ML estimates for known or invented materials

| crystal | method | remark | conduction band step from the first layer to the second layer [eV] |
|---|---|---|---|
| In0.75Ga0.25As0.4375P0.5625/AlAsP (31.25% P) interface, pseudomorphic on GaAs(001) | ML-HSE06 with spin–orbit coupling | this method failed a lab check | 0.26 |
| InAlAs (87.5% In)/GaAsSb (81.25% Sb) interface, pseudomorphic on In0.5Al0.5As(001) | ML-HSE06 with spin–orbit coupling | this method failed a lab check | 0.70 |
| In0.4375Al0.5625As0.75P0.25/InGaAs (12.5% In) interface, pseudomorphic on ZnSe0.75Te0.25(110) | ML-HSE06 with spin–orbit coupling | this method failed a lab check | -0.54 |
| AlAs/ZnTe interface, pseudomorphic on Si(001) | ML-HSE06 with spin–orbit coupling | this method failed a lab check | 0.46 |
| In0.4375Al0.375Ga0.1875As/In0.5Al0.4375Ga0.0625As0.875Sb0.125 interface, pseudomorphic on InP(001) | ML-HSE06 with spin–orbit coupling | this method failed a lab check | 0.05 |
| In0.4375Al0.5625As0.375P0.625/In0.1875Al0.4375Ga0.375P interface, pseudomorphic on In0.25Al0.75As(001) | ML-HSE06 with spin–orbit coupling | this method failed a lab check | -0.21 |
| In0.75Ga0.25As0.4375P0.5625/InAs0.375P0.625 on In0.375Al0.625As(001) | ML-HSE06 with spin–orbit coupling | this method failed a lab check | -0.04 |
| In0.5625Al0.1875Ga0.25Sb/ZnSSe (87.5% Se) interface, pseudomorphic on InAs(110) | ML-HSE06 with spin–orbit coupling | this method failed a lab check | -0.55 |
| In0.25Ga0.75As0.6875Sb0.3125/InAs on InP(001) | ML-HSE06 with spin–orbit coupling | this method failed a lab check | -0.38 |
| In0.6875Al0.1875Ga0.125As/In0.1875Al0.0625Ga0.75As on AlSb(110) | ML-HSE06 with spin–orbit coupling | this method failed a lab check | -0.16 |
| ZnSeTe (25% Te)/Ge interface, pseudomorphic on Si0.5Ge0.5(001) | ML-HSE06 with spin–orbit coupling | this method failed a lab check | -0.05 |
| AlGaSb (62.5% Al)/AlGaSb (6.25% Al) interface, pseudomorphic on InP(001) | ML-HSE06 with spin–orbit coupling | this method failed a lab check | 0.00 |